Estimates, from a fitted model

# ML-estimated bulk modulus K [GPa]
SbAg: 58
NiTe2Au: 69
trigonal DyH3: 90
Li0.19Co0.81O: 160
YNb6Tl6NiC5: 130
Mn3PbN5: 100
TiCoSb0.5Sn0.5: 130
Zr3Nb2ZnCl24: 12
Eu2CdSb2 (P63/mmc, No. 194): 40
CsCa10P7O28 (R3c): 90
Pm3TaRu: 63
La2Mo2O9: 90
FeTe3: 56
TaI5: 11
BiAu5: 120
Lu2MgNb2O9: 160